{"formula": "InP/Ge heterostructure, strained to In₀.₃₁₂₅Al₀.₆₈₇₅As (001)", "xc": "ML-HSE06 + spin-orbit coupling", "remark": "this method failed a lab check", "ΔEc (second layer relative to the first layer) [eV]": -0.10}
{"formula": "ZnS₀.₆₈₇₅Se₀.₃₁₂₅/Al₀.₁₂₅Ga₀.₈₇₅As₀.₆₂₅Sb₀.₃₇₅ heterostructure, strained to AlAs₀.₃₇₅P₀.₆₂₅ (001)", "xc": "ML-HSE06 + spin-orbit coupling", "remark": "this method failed a lab check", "ΔEc (second layer relative to the first layer) [eV]": -0.04}
{"formula": "In₀.₈₁₂₅Al₀.₁₂₅Ga₀.₀₆₂₅As/In₀.₃₇₅Al₀.₃₇₅Ga₀.₂₅As₀.₅Sb₀.₅ heterostructure, strained to In₀.₁₂₅Al₀.₈₇₅Sb (001)", "xc": "ML-HSE06 + spin-orbit coupling", "remark": "this method failed a lab check", "ΔEc (second layer relative to the first layer) [eV]": 0.58}
{"formula": "GaAs0.125Sb0.875/GaAs on GaAs(001)", "xc": "ML-HSE06 + spin-orbit coupling", "remark": "this method failed a lab check", "ΔEc (second layer relative to the first layer) [eV]": -0.17}
{"formula": "Si/Si₀.₈₇₅Ge₀.₁₂₅ heterostructure, strained to ZnSe (001)", "xc": "ML-HSE06 + spin-orbit coupling", "remark": "this method failed a lab check", "ΔEc (second layer relative to the first layer) [eV]": 0.10}
{"formula": "In₀.₀₆₂₅Al₀.₉₃₇₅As₀.₄₃₇₅P₀.₅₆₂₅/ZnSe heterostructure, strained to GaAs (110)", "xc": "ML-HSE06 + spin-orbit coupling", "remark": "this method failed a lab check", "ΔEc (second layer relative to the first layer) [eV]": -0.04}
{"formula": "Si₀.₀₃₁₂₅Ge₀.₉₆₈₇₅/In₀.₅Ga₀.₅As₀.₃₁₂₅P₀.₆₈₇₅ heterostructure, strained to In₀.₁₂₅Ga₀.₈₇₅As (110)", "xc": "ML-HSE06 + spin-orbit coupling", "remark": "this method failed a lab check", "ΔEc (second layer relative to the first layer) [eV]": 0.16}
{"formula": "In₀.₅Al₀.₅P/Ge heterostructure, strained to Ge (001)", "xc": "ML-HSE06 + spin-orbit coupling", "remark": "this method failed a lab check", "ΔEc (second layer relative to the first layer) [eV]": -0.09}
{"formula": "GaN/In₀.₁₈₇₅Al₀.₃₇₅Ga₀.₄₃₇₅N heterostructure, strained to GaN (0001)", "xc": "ML-HSE06 + spin-orbit coupling", "remark": "this method failed a lab check", "ΔEc (second layer relative to the first layer) [eV]": -0.11}
{"formula": "In₀.₁₂₅Al₀.₁₈₇₅Ga₀.₆₈₇₅N/Al₀.₂₅Ga₀.₇₅N heterostructure, strained to GaN (0001)", "xc": "ML-HSE06 + spin-orbit coupling", "remark": "this method failed a lab check", "ΔEc (second layer relative to the first layer) [eV]": 0.44}
{"formula": "InAs/In₀.₁₈₇₅Ga₀.₈₁₂₅Sb heterostructure, strained to InP (001)", "xc": "ML-HSE06 + spin-orbit coupling", "remark": "this method failed a lab check", "ΔEc (second layer relative to the first layer) [eV]": 0.91}
{"formula": "Zn0.375Cd0.625Se/Ga0.375Al0.625As on InP(110)", "xc": "ML-HSE06 + spin-orbit coupling", "remark": "this method failed a lab check", "ΔEc (second layer relative to the first layer) [eV]": 0.60}
{"formula": "Ge₀.₉₆₈₇₅Sn₀.₀₃₁₂₅/Ge heterostructure, strained to Si₀.₁₈₇₅Ge₀.₈₁₂₅ (001)", "xc": "ML-HSE06 + spin-orbit coupling", "remark": "this method failed a lab check", "ΔEc (second layer relative to the first layer) [eV]": 0.04}
{"formula": "Cd0.875Mg0.125S0.9375Te0.0625/Zn0.125Mg0.875S0.25Se0.75 on Hg0.4375Cd0.5625S(001)", "xc": "ML-HSE06 + spin-orbit coupling", "remark": "this method failed a lab check", "ΔEc (second layer relative to the first layer) [eV]": 1.01}
{"formula": "Zn0.1875Cd0.8125Se/AlAs0.375Sb0.625 on GaAs(110)", "xc": "ML-HSE06 + spin-orbit coupling", "remark": "this method failed a lab check", "ΔEc (second layer relative to the first layer) [eV]": 0.52}
{"formula": "GaP₀.₃₇₅Sb₀.₆₂₅/In₀.₁₂₅Ga₀.₈₇₅As heterostructure, strained to InP (001)", "xc": "ML-HSE06 + spin-orbit coupling", "remark": "this method failed a lab check", "ΔEc (second layer relative to the first layer) [eV]": -0.58}
{"formula": "In₀.₆₂₅Al₀.₂₅Ga₀.₁₂₅As₀.₃₁₂₅P₀.₆₈₇₅/Al₀.₆₈₇₅Ga₀.₃₁₂₅P heterostructure, strained to GaAs (001)", "xc": "ML-HSE06 + spin-orbit coupling", "remark": "this method failed a lab check", "ΔEc (second layer relative to the first layer) [eV]": -0.24}
{"formula": "In0.0625Al0.5Ga0.4375As/Al0.25Ga0.75As on GaAs(110)", "xc": "ML-HSE06 + spin-orbit coupling", "remark": "this method failed a lab check", "ΔEc (second layer relative to the first layer) [eV]": -0.15}
{"formula": "AlAs0.6875P0.3125/MgS0.5625Se0.4375 on GaAs(001)", "xc": "ML-HSE06 + spin-orbit coupling", "remark": "this method failed a lab check", "ΔEc (second layer relative to the first layer) [eV]": 0.28}
{"formula": "Al0.125Ga0.875As0.6875Sb0.3125/In0.125Ga0.875As on InP(001)", "xc": "ML-HSE06 + spin-orbit coupling", "remark": "this method failed a lab check", "ΔEc (second layer relative to the first layer) [eV]": -0.30}
{"formula": "GaAs₀.₆₈₇₅P₀.₃₁₂₅/In₀.₁₈₇₅Al₀.₈₁₂₅P heterostructure, strained to AlAs (001)", "xc": "ML-HSE06 + spin-orbit coupling", "remark": "this method failed a lab check", "ΔEc (second layer relative to the first layer) [eV]": -0.27}
{"formula": "GaAs/In₀.₄₃₇₅Ga₀.₅₆₂₅As heterostructure, strained to AlP (110)", "xc": "ML-HSE06 + spin-orbit coupling", "remark": "this method failed a lab check", "ΔEc (second layer relative to the first layer) [eV]": -0.44}
{"formula": "In₀.₈₁₂₅Al₀.₁₈₇₅As₀.₃₁₂₅P₀.₆₈₇₅/Al₀.₁₂₅Ga₀.₈₇₅As₀.₅₆₂₅Sb₀.₄₃₇₅ heterostructure, strained to InP (001)", "xc": "ML-HSE06 + spin-orbit coupling", "remark": "this method failed a lab check", "ΔEc (second layer relative to the first layer) [eV]": 0.13}
{"formula": "InAs/In₀.₂₅Al₀.₇₅As₀.₅₆₂₅Sb₀.₄₃₇₅ heterostructure, strained to AlP₀.₆₈₇₅Sb₀.₃₁₂₅ (001)", "xc": "ML-HSE06 + spin-orbit coupling", "remark": "this method failed a lab check", "ΔEc (second layer relative to the first layer) [eV]": 0.83}